Calculated results with some random noise added

1. polar orthorhombic HfO2, Sc occupying one Hf site immediately neighbouring Si substituting for Hf: approximate HSE06 (remark: the host may rearrange around Sc_Hf–Si_Hf(+1)) ε(+1/0) above the valence band maximum 0.94 eV